At the ML-HSE06 level, Cu2Ca2SrSi2 [R-3m, #166] shows a predicted band gap of 0.0 eV.
At the ML-HSE06 level, Al6In2BeSiP10 [P1, #1] shows a predicted band gap of 2.3 eV.
At the ML-HSE06 level, HfNaSe2 [R-3m, #166] shows a predicted band gap of 0.0 eV.
At the ML-HSE06 level, HfLa2O5 [Pnma, #62] shows a predicted band gap of 5.5 eV.
At the ML-HSE06 level, Si2H8CoCuN2S4 [P21/c] shows a predicted band gap of 2.8 eV.
At the ML-HSE06 level, AlLaBaO4 [P21/m, #11] shows a predicted band gap of 5.5 eV.
According to ML-HSE06, Bi2Ge3N6 [R3m] has a predicted band gap of 1.8 eV.
According to ML-HSE06, Tb4CO3 [P2/c] (remark: 4f levels left out) has a predicted band gap of 0.0 eV.
According to ML-HSE06, BeCa2S3O12 [I-4, #82] has a predicted band gap of 8.1 eV.
At the ML-HSE06 level, LaLiI4 [C2, #5] shows a predicted band gap of 3.6 eV.
According to ML-HSE06, HgLi6HO5F3 [P1, #1] has a predicted band gap of 3.7 eV.
At the ML-HSE06 level, PbThSe4 [C2/m, #12] shows a predicted band gap of 0.8 eV.
According to ML-G0W0 with spin-orbit coupling, HfCa2S4 [I-42d, #122] has a predicted band gap of 3.4 eV.
At the ML-G₀W₀@HSE06 with spin-orbit coupling level, Co2ScSnO6 [R3] shows a predicted band gap of 3.9 eV.
According to ML-HSE06, NpAcSrC4 [P4/mmm, #123] has a predicted band gap of 0.0 eV.
According to ML-HSE06, Ta4Tl2O11 [C2221, #20] has a predicted band gap of 3.3 eV.
According to ML-HSE06, MgSr7MnFe7O24 [R3m] has a predicted band gap of 0.0 eV.
According to ML-HSE06, PtCoCu3 [P-6m2, #187] has a predicted band gap of 0.0 eV.
According to ML-HSE06, Sn8Zr3BaSe21 [Ima2, #46] has a predicted band gap of 0.2 eV.
At the ML-HSE06 level, C5H8ClNO3 [P212121, #19] shows a predicted band gap of 5.7 eV.
At the ML-HSE06 level, BiTh2S6 [P-3] shows a predicted band gap of 1.7 eV.
According to ML-HSE06, Mg3Gd4CaLi4Si4O16F8 [P1, #1] has a predicted band gap of 6.5 eV.
At the ML-HSE06 level, K2Na4Lu4O9 [C2/m] shows a predicted band gap of 5.1 eV.
At the ML-HSE06 level, CuNOCl4 [Cc, #9] shows a predicted band gap of 2.4 eV.